Calculated results with some random noise added

With approximate HSE, we obtain for interstitial H neighboring a vacancy on the Ge sublattice in α-quartz germanium(IV) oxide [#152] (remark: v_Ge–H_i(-3) may not be converged; v_Ge–H_i can rearrange into a lower defect) a (3−/−) level's depth below the conduction band minimum of 1.13 eV.